# Machine-learning estimates (not first-principles results)

formula	space group	system	theory	remark	result
NiSi<sub>2</sub> (110)/single-layer ZrNCl contact	-	-	ML-r²SCAN+rVV10 with HSE06 band edges	this method failed a lab check	electron barrier 0.3 eV
Cs2NaScCl6	Fm-3m	interstitial Sc	ML-HSE06	further charges may be stable	transition level above valence band (+1/0) 4.7 eV